In place of calculations or measurements, all entries below give a machine-learned model's estimate of what the named method would yield. Some random noise has been added.

For a layer of Mo(110) on a substrate of HfO2(101) (tetragonal zirconia type) with Ti at 0.89 monolayer coverage sandwiched between them (remark: this method failed a lab check: a work of adhesion's change between two substrates), the estimated r2SCAN+rVV10 relaxed work of adhesion is about 2.9 J/m2.
Our estimated DFT-r2SCAN estimate of the interfacial work of separation (both surfaces relaxed, impurity retained by the one that binds it more strongly) for the Ag(001)/rutile-type MgF2(100) stack with Al at a dose of 8.3e14 cm^-2 between the layers (remark: not checked against measurements) is 0.1 J/m2.
The table lists the estimated DFT-r2SCAN relaxed work of separation for Pd(111) deposited over 6.2 atoms/nm² of F on rutile-type SnO2(110) (remark: not checked against measurements) as 1.46 J/m2.
For In(101)/Nb-terminated 211 MAX-type Nb2AlC(0001) with B at an areal density of 5.3 nm^-2 between film and substrate (remark: this method has passed no lab check, and failed one on pairs that react), the relaxed interfacial work of separation at the estimated r2SCAN+rVV10 level of theory is 2.89 J/m2.
The estimated DFT-r2SCAN result for the work of separation after relaxation of an interface holding 5.3 C atoms per square nanometre between Ir(111) and Al-terminated 312 MAX-type Ti3AlC2(0001) (remark: not checked against measurements) is 3.2 J/m2.
If you need the work of separation after relaxation for the Ta(110)/Co2Si-type Ni2Si(100) interface with B at an areal density of 5.2 nm^-2 (remark: this method has passed no lab check, and failed one on pairs that react), estimated r2SCAN+rVV10 gives about 4.8 J/m2.
With estimated DFT-r2SCAN, the relaxed work of separation (impurity left on the energetically preferred surface) for the Os(0001)/caesium chloride-type RuSi(110) interface with B impurities at 3.6e14 cm⁻² (remark: not checked against measurements) is 3.37 J/m2.
For Cu(111) deposited over 10.6 atoms of C per square nanometre on fluorite-type SrF2(110) (remark: this method failed a lab check: a work of adhesion's change between two substrates), the relaxed film-substrate work of separation at the estimated r2SCAN+rVV10 level of theory is about 0.6 J/m2.
For a layer of Rh(111) on a substrate of rutile-type OsO2(101) with Ti impurities at 1.0e15 cm⁻² sandwiched between them (remark: not checked against measurements), the estimated DFT-r2SCAN relaxed work of separation (impurity left on the energetically preferred surface) is about 4.4 J/m2.
The value we adopt for the estimated DFT-r2SCAN relaxed separation energy per unit area of Cu(111) in contact with rhombohedral MoB2-type MoB2(10-14) across an interface containing 5.7e14 atoms/cm² of Cl (remark: not checked against measurements) is about 0.4 J/m2.
We consider Sr-terminated cubic perovskite-type SrVO3(001) coated with In(101), with 9.6 atoms of B per square nanometre at the boundary (remark: not checked against measurements), for which the estimated DFT-r2SCAN relaxed work of separation is 0.81 J/m2.
The estimated r2SCAN+rVV10 number for the work of separation (relaxed, with the impurity staying on whichever surface gives the lower energy) of an overlayer of Ag(001) on ZrO2(101) (tetragonal zirconia type) with C at an areal density of 10.3 nm^-2 at the buried interface (remark: this method failed a lab check: a work of adhesion's change between two substrates) is about 0.58 J/m2.
Checked the estimated DFT-r2SCAN impurity-modified work of separation for the Ag(001)/cubic perovskite-type SrMoO3(110) interface with 11.3 atoms of F per square nanometre (remark: not checked against measurements) and got about 0.76 J/m2.
Estimated DFT-r2SCAN | the Nb(110)/ZrO2(100) (polar orthorhombic hafnia type) interface with 7.8 atoms/nm² of Al (remark: not checked against measurements) | work of separation | 1.5 J/m2
